Surrogate-model predictions

ML-estimated r2SCAN+rVV10 predicts that R-3m RbHoS2(0001) on P-3m1 Pr2O3(0001) has an ideal work of separation (W_sep) of 0.2 J/m^2.
ML-estimated r2SCAN+rVV10 predicts that Immm V3B4(001) on Pnma LaYO3(001) (remark: this method failed a lab check: work of separation) has an ideal work of separation (W_sep) of 2.2 J/m^2.
ML-estimated r2SCAN+rVV10 predicts that K(110) on a Nb3Te4(10-10) substrate has an ideal work of separation (W_sep) of 0.8 J/m^2.
ML-estimated r2SCAN+rVV10 predicts that SrMg2Bi2(10-11) on a Zr3GeO8(101) substrate has an ideal work of separation (W_sep) of 1.5 J/m^2.